Q: What does ML-r2SCAN+rVV10 give for BiOBr monolayer supported on Rh(110)?
A: The W_ad (unrelaxed) is 0.84 J/m2.

Q: What does ML-r2SCAN+rVV10 give for GeS monolayer supported on CoSi2(111)?
A: The W_ad (unrelaxed) is 1.18 J/m2.

Task: estimate the ML-r2SCAN+rVV10 result for GeSe monolayer supported on Mo(110).
Answer: W_ad (unrelaxed) 4.15 J/m2

Q: What does ML-r2SCAN+rVV10 give for monolayer ZrS2 on Ag(100)?
A: The W_ad (unrelaxed) is 0.88 J/m2.

Q: What does ML-r2SCAN+rVV10 give for WSSe monolayer (Se side down) supported on Fe(110)?
A: The W_ad (unrelaxed) is 1.19 J/m2.

Q: What does ML-r2SCAN+rVV10 give for PtS2 monolayer supported on Fe(110)?
A: The W_ad (unrelaxed) is 2.03 J/m2.

Task: estimate the ML-r2SCAN+rVV10 result for PbI2 monolayer supported on Ag(111).
Answer: W_ad (unrelaxed) 0.40 J/m2

Task: estimate the ML-r2SCAN+rVV10 result for InSe monolayer supported on TaN(110).
Answer: W_ad (unrelaxed) 4.00 J/m2

Q: What does ML-r2SCAN+rVV10 give for SnSe2 monolayer supported on Cu(100)?
A: The W_ad (unrelaxed) is 3.07 J/m2.

Task: estimate the ML-r2SCAN+rVV10 result for PtSe2 monolayer supported on NbS2.
Answer: W_ad (unrelaxed) 0.32 J/m2

Task: estimate the ML-r2SCAN+rVV10 result for HfSe2 monolayer supported on MoSi2(110).
Answer: W_ad (unrelaxed) 0.74 J/m2

Task: estimate the ML-r2SCAN+rVV10 result for GaSe monolayer supported on Ru(11-20).
Answer: W_ad (unrelaxed) 1.56 J/m2